Surrogate-model predictions

According to surrogate HSE, the Ge_Zr–Ag_Zr pair in monoclinic ZrO2 has a pair binding energy (positive if bound) for Ag_Zr^{0} + Ge_Zr^{+1} → (Ag_Zr-Ge_Zr)^{+1} of 0.62 eV.

At the estimated HSE level, Mo on Sn's site next to a vacancy of Sn in rutile SnO2 (space group P42/mnm) shows a pair binding energy (positive if bound) for Mo_Sn^{+2} + V_Sn^{-1} → (Mo_Sn-V_Sn)^{+1} of 2.57 eV.